Surrogate-model predictions for real and hypothetical materials:

[ML-r2SCAN shifted to the HSE06 gap] Sr2GaLuS5 (Cmc2_1): n (E ∥ c, λ = 589 nm) = 2.37